In place of calculations or measurements, all entries below give a machine-learned model's estimate of what the named method would yield. Some random noise has been added.

Estimated r²SCAN puts the best-site segregation energy (interface minus semiconductor interior) for an interstitial B atom at the junction of Ti₂Cu₃ and germanium(001) (remark: an idealized interface) at -3.7 eV.
We consider the tantalum monoboride (relaxed from COD 2310099)/silicon(110) interface with B at an interstitial site (remark: an idealized interface), for which the estimated r²SCAN segregation energy (best interface site versus semiconductor bulk, negative values favour pile-up) is -3.57 eV.
[estimated HSE06] The binding energy (positive if they attract) (between neutral defects) for the complex formed by a nickel interstitial defect and a vanadium interstitial defect in diamond-cubic Ge is 0.7 eV.
Applied to a complex of an interstitial Co atom and an interstitial Pt atom (Coᵢ–Ptᵢ) in tetragonal GeO₂, estimated HSE06 gives the binding energy (positive if they attract) (between neutral defects) as 0.1 eV.
Going by estimated r²SCAN, the segregation energy (best interface site versus semiconductor bulk, negative values favour pile-up) for one Te atom in place of a host Si atom placed at the cobalt monosilicide-on-silicon(111) interface (remark: an idealized interface) should be -1.79 eV.
This section concerns a layer of rhodium(111) on a substrate of magnesium fluoride (101) (rutile type) with 11.8 atoms of B per square nanometre sandwiched between them (remark: this method failed a lab check: a work of adhesion's change between two substrates), whose relaxed work of separation in estimated r2SCAN+rVV10 is 0.17 J/m^2.
For reference, the estimated r²SCAN dopant segregation energy (best interface site relative to the semiconductor interior, negative if the interface is preferred) for interstitial Zn at the buried interface of TaMoN-covered SiGe(110) (remark: an idealized interface) is -1.9 eV.
Result for O on Ge's site next to Sb on Si's site in zinc-blende SiGe (F-43m, an ordered alloy), estimated HSE06 level, binding energy (neutral pair from neutral constituents, positive if bound): 1.45 eV.
Result for the interface between tin(100) and zirconium silicate (100) (zircon type) containing H at 7.6 atoms per nm² (remark: not checked against measurements), estimated r²SCAN level, relaxed adhesion energy (work per area to split the interface, minimized over which surface keeps the impurity): 0.22 J/m^2.
Entry for diamond-cubic Ge (Fd-3m) containing the Zr interstitial attached to a monovacancy with four Bi substituted in its first shell: estimated HSE06 interstitial binding energy (relative to the existing neutral cluster and a distant neutral interstitial, positive if bound) = 1.0 eV.
Modelling magnesium(0001) deposited over a sheet density of 3.8e14 B atoms per cm² on Hf-terminated strontium hafnate (101) (orthorhombic perovskite type) (remark: not checked against measurements) with estimated r²SCAN, one finds that the interfacial work of separation is about 0.8 J/m^2.
At the estimated HSE06 level, the binding energy (neutral pair from neutral constituents, positive if bound) for a complex of Ga incorporated on the Si sublattice and an interstitial Co atom (Ga_Si–Co_i) in zinc-blende SiGe (an ordered alloy) is about 1.03 eV.
Our estimated r²SCAN estimate of the bulk-to-interface segregation energy for an interstitial Li atom located at the silicon(110)/tantalum carbide boundary (remark: an idealized interface) is -1.3 eV.
For P on a host lattice site at the interface of Ti₃Au on germanium(110) (remark: an idealized interface), the estimated r²SCAN segregation energy is -1.97 eV.
Note that the estimated r2SCAN+rVV10 relaxed work of separation for a film of titanium nitride (001) on titanium disilicide (111) (C49 structure) with O at 4.4 atoms per nm² at the interface (remark: this method has passed no lab check, and failed one on pairs that react) is 1.4 J/m^2.
The estimated HSE06 functional places the E_bind (neutral pair from neutral constituents, energy cost of separating the pair) for the O(i)–Ti(i) pair in indium(III) phosphide at 1.9 eV.
The estimated HSE06 number for the binding energy of the complex (energy released on pairing) for neutral defects of P on O's site next to interstitial Hf in wurtzite ZnO (P63mc) is 2.75 eV.
Estimated r²SCAN predicts the dopant segregation energy for N substituting for Si at the interface of silicon(001) with an overlayer of platinum monogermanide (remark: an idealized interface) to be -2.3 eV.
